Source of all values: a machine-learned model estimating the named method's output, not calculations or measurements. Some random noise has been added.

System: CoAl(110) on C54-type TiSi2(111) with S impurities at 7.8e14 cm⁻² trapped beneath the film (remark: not checked against measurements); functional: estimated r2SCAN; impurity-modified work of separation: 1.0 J/m².
Entry for Sn(100) on β-gallia-type Al2O3(100) with H at a dose of 1.2e15 cm^-2 between them (remark: not checked against measurements): estimated r2SCAN work of separation after relaxation = about 0.0 J/m2.
We consider Al3Sc(111)/TiSi2(111) (C49 structure) with S at an areal density of 2.9 nm^-2 between film and substrate (remark: this method has passed no lab check, and failed one on pairs that react), for which the estimated r2SCAN+rVV10 work of separation after relaxation is 1.5 J/m².
Estimated r2SCAN+rVV10 puts the relaxed separation energy per unit area for Ta(110) deposited over 3.9e14 atoms/cm² of Cr on N-ended ε-Fe2N-type Ta2N(-12-11) (remark: this method has passed no lab check, and failed one on pairs that react) at 4.40 J/m2.
Using estimated r2SCAN+rVV10, we find that the work of separation for an overlayer of Ta(110) on MgO(110) (rock salt structure) with 3.4 F atoms per square nanometre at the buried interface (remark: this method failed a lab check: a work of adhesion's change between two substrates) is 2.0 J/m2.
At the estimated r2SCAN+rVV10 level, the relaxed separation work for Cu(111) bonded to ZrO2-ended cubic perovskite-type BaZrO3(001) with S at an areal density of 10.4 nm^-2 in between (remark: this method failed a lab check: a work of adhesion's change between two substrates) is about 0.7 J/m2.
Entry for an interface holding 0.77 ML of F between Rh(111) and Li2O(111) (antifluorite structure) (remark: not checked against measurements): estimated r2SCAN relaxed separation work (lower of the values for leaving the impurity on the film or on the substrate) = 0.2 J/m2.
The estimated r2SCAN prediction for the relaxed interfacial work of separation of the interface between Ce(001) and Zr-ended aluminium diboride-type ZrB2(0001) containing B impurities at 7.7e14 cm⁻² (remark: not checked against measurements) is 3.15 J/m2.
The entry for an overlayer of Bi(0001) on MnP-type NiSi(111) with 11.4 S atoms per square nanometre at the buried interface (remark: this method has passed no lab check, and failed one on pairs that react) records the estimated r2SCAN+rVV10 relaxed separation energy per unit area as 0.53 J/m2.
Estimated work of separation after relaxation for the Sn(100)/MoO2(100) (tugarinovite structure) junction incorporating 4.6e14 B atoms per square centimetre (remark: this method has passed no lab check, and failed one on pairs that react) (estimated r2SCAN+rVV10): about 1.3 J/m2.
The predicted interfacial work of separation for the Pb(001)/calcium hexaboride-type LaB6(111) interface with B at an areal density of 2.7 nm^-2 (remark: not checked against measurements), using estimated r2SCAN, is about 0.9 J/m².
The film-substrate work of separation (including relaxation, with the impurity remaining on the surface where it is more stable) for the Pd(111)/Al-ended γ-LiAlO2-type LiAlO2(101) stack with 6.0e14 B atoms per square centimetre between the layers (remark: this method failed a lab check: a work of adhesion's change between two substrates), according to estimated r2SCAN+rVV10, is about 1.1 J/m2.
For the relaxed work of adhesion for an overlayer of Au(001) on ζ-Fe2N-type W2C(101) with B at 12.9 atoms per nm² at the buried interface (remark: not checked against measurements), the estimated r2SCAN value is 1.9 J/m2.
At the estimated r2SCAN+rVV10 level, the interfacial work of separation for Rh(111)/FeB-type TiSi(110) with 8.1 B atoms per square nanometre between film and substrate (remark: this method has passed no lab check, and failed one on pairs that react) is about 3.8 J/m2.
